Rough figures, taken from calculations and perturbed at random

theta-Al2O3, F_O-V_Al pair | approximate HSE06 | +1/0 level relative to the VBM 0.39 eV
c-Si, Sn_Si-Fe_i complex | approximate HSE06 | ε(+1/0) referenced to the valence band edge 0.22 eV
SiC (space group F-43m), Se migration by the vacancy mechanism, 3C, on Si's site, paired with a vacancy of Si, charge 0, unpaired electrons: 2 | approximate r2SCAN (remark: In r2SCAN the search met a form with two or more host atoms on other elements' sites, 1.6 eV under the path's top) | long-range migration barrier (in all three dimensions) 4.91 eV
bixbyite In2O3 (space group Ia-3), Mg on In's site next to Zn on In's site | approximate HSE06 (remark: the host may rearrange around Mg_In–Zn_In(+1)) | (+1/0) level measured from the valence band maximum 0.43 eV
Sc2O3, Cr in interstitial configuration [+3], bixbyite, unpaired electrons: 3 | approximate r2SCAN (remark: r2SCAN's barrier changed by -0.40 eV from the smaller supercell to the larger, so it may not be converged in the cell's size) | hopping barrier for long-range diffusion (in all three dimensions) 2.07 eV
HfZrO4 (space group Pc), W on Hf's site next to interstitial O, an ordered alloy | approximate HSE06 (remark: W_Hf–O_i(-5) may not be converged; some electrons of W_Hf–O_i(-5) may be the host's own) | ε(-2/-5) referenced to the valence band edge 4.75 eV
monoclinic ZrO2 (space group P21/c), Ca on the Zr sublattice with the Ga-on-Zr substitution as its nearest neighbour | approximate HSE06 | binding energy at E_F = the conduction band's bottom -0.19 eV
diamond, S_C-Sn_C complex | approximate HSE06 | +2/+1 ionization level above the VBM 2.03 eV
ZB GaAs, complex of Be in place of one Ga atom and interstitial H | approximate HSE06 | defect-pair binding energy for Be_Ga(-1) + H_i(+1) → Be_Ga–H_i(0) 0.48 eV
Au (space group Fm-3m), cobalt migration by the vacancy mechanism, fcc, on Au's site, paired with a vacancy of Au | approximate r2SCAN | activation energy for migration (in all three dimensions) 0.47 eV
β-Si3N4, B_Si substitutional defect immediately neighbouring one Al atom in place of a host Si atom | approximate HSE06 | neutral binding energy 1 eV
SnO2, Mo in interstitial configuration carrying total charge +3, rutile, unpaired electrons: 3 | approximate r2SCAN (remark: At the lowest form or the saddle a carrier is only weakly bound, and spreads over much of the supercell; If the spin changes on the way, to 1 unpaired electrons, the barrier in r2SCAN could be as low as 1.38 eV; If the spin changes on the way, to 1 unpaired electrons, the barrier in HSE06 could be as low as 1.51 eV) | migration barrier (along [1 0 0]) 1.5 eV
wurtzite GaN (space group P63mc), C on N's site next to In on Ga's site | approximate HSE06 | +3/0 charge-state transition energy above the VBM 0.61 eV
wurtzite AlN, Al vacancy beside Be substituting for Al | approximate HSE06 (remark: Be_Al–v_Al can rearrange into a lower defect; v_Al can rearrange into a lower defect) | energy lowering upon pairing, Be_Al(-1) + v_Al(0) → Be_Al–v_Al(-1) 0.08 eV
hexagonal La2O3, Hf_La-V_O complex | approximate HSE06 | pair binding energy at total charge -3 0.82 eV
rhombohedral LaAlO3, nearest-neighbor pair of the O vacancy and Sr replacing a La atom | approximate HSE06 | binding energy at E_F = the valence band's top 0.06 eV
Y3Al5O12 (space group Ia-3d), Cu_int in charge state +1, garnet | approximate r2SCAN | migration barrier (in all three dimensions) 0.22 eV
wurtzite ZnO, first-neighbour pair formed by Na on the Zn sublattice and Na on the Zn sublattice | approximate HSE06 (remark: a level of Na_Zn may be missing) | binding energy (positive if they attract) (Fermi level at the valence band's top) 0.35 eV
zinc-blende InP (space group F-43m), Cd on the In site paired with a P atom occupying an In site | approximate HSE06 | binding energy (positive if they attract) (Cd_In(-1) + P_In(+2) → Cd_In–P_In(+1)) 0.58 eV
bulk 2H-MoS2, N on S's site next to a vacancy of Mo | approximate HSE06 (remark: the host may rearrange around N_S–v_Mo(-3); N_S–v_Mo(-3) may not be converged; N_S–v_Mo can rearrange into a lower defect) | reaction energy gain for N_S(-1) + v_Mo(-2) → N_S–v_Mo(-3) -0.31 eV
cubic Y2O3 (space group Ia-3), nearest-neighbour configuration of Si on the Y sublattice and F at a site normally held by O | approximate HSE06 | location of ε(0/-1) above the valence band edge 4.95 eV
monoclinic HfO2, Li interstitial adjacent to Al substituting for Hf | approximate HSE06 (remark: some electrons of Al_Hf–Li_i(-1) may be the host's own) | ε(0/-1) − E_V 5.8 eV
SiO2 (space group P3221), Fe interstitial, q = +1, α-quartz, unpaired electrons: 3 | approximate HSE06 | energy barrier for diffusion (excluding formation) (along [0 0 1]) 0.14 eV
zinc-blende ZnSe, vacancy-assisted Cl on Se sites (with V_Se) in the +3 charge state | approximate r2SCAN (remark: The guest and the vacancy have formal charges of one sign, so they may repel, and be kept together only by the definition) | energy barrier for diffusion (excluding formation) (in all three dimensions) 1.17 eV